Crystal & Symmetry & System & Method & Remark & Result \\
\hline
junction between Ge and In$_{0.25}$Al$_{0.75}$Sb on a (110) Ge substrate & - & - & ML-HSE06+SOC & this method failed a lab check & band offset VBM(first layer) − VBM(second layer) -0.32 eV \\
bilayer Co2In2S5 & - & - & ML-r²SCAN+rVV10 & this method failed a lab check & work of adhesion 0.385 J/m2 \\
NCl4TiOF3 & Pma2 & - & ML-r²SCAN+rVV10 & - & effective mass of holes 6.0 m0 \\
amorphous Sb26Ge6Te68 & - & - & ML-r²SCAN+rVV10 & a learned potential made the glass & Young's modulus (Y) 21.0 GPa \\
Ti$_{3}$ZrO$_{8}$ & P2$_{1}$/m & - & ML-r²SCAN+U & - & modulus of rigidity 77 GPa \\
2L-NaClO$_{2}$ & - & - & ML-r²SCAN+rVV10 & this method failed a lab check & work of adhesion 0.288 J/m2 \\
ZnInScO4 & Cmcm & In on Zn's site & ML-r²SCAN with HSE06 band edges & further charges may be stable & (+1/0) donor level above the valence band 3.30 eV \\
BaGeP2 & P41212 & (001) surface & ML-r²SCAN+rVV10 & - & E$_{surf}$ 0.69 J/m2 \\
Pd$_{3}$B(001) contact on SrIn$_{2}$P$_{2}$(0001) & - & - & ML-r²SCAN+rVV10 with HSE06 band edges & this method failed a lab check & n-type Schottky barrier 0.98 eV \\
In$_{8}$Ga$_{3}$Sn$_{4}$(001) surface & P-4m2 & - & ML-r²SCAN & - & work function 4.17 eV \\
Fe$_{6}$SbAs$_{3}$O$_{16}$ & Fmm2 & - & ML-r²SCAN+U & without LO-TO splitting & highest phonon wavenumber at q = 0 (without LO–TO splitting) 849 cm^-1 \\
V2MgC & P63/mmc & (10-10) surface & ML-RPBE & - & ΔE_S (RPBE) -2.61 eV \\
interface between Sc$_{2}$Pt and AlSb(001) & - & - & ML-r²SCAN & - & interfacial energy 0.13 J/m2 \\
La$_{16}$Pd$_{31}$SnB$_{32}$C$_{16}$ & I-42m & - & ML-r²SCAN & - & formation enthalpy -0.59 eV atom⁻¹ \\
RaMnF$_{4}$ & Cmc2$_{1}$ & - & ML-HSE06 & - & estimated band gap E$_{g}$ 4.87 eV \\
a-SiO$_{2}$/MoO_x/a-HfO$_{2}$ & - & - & ML-r²SCAN & a learned potential made the glass; this method failed a lab check; the HfO2 is largely crystalline & threshold voltage shift ΔV$_{th}$ -0.245 V \\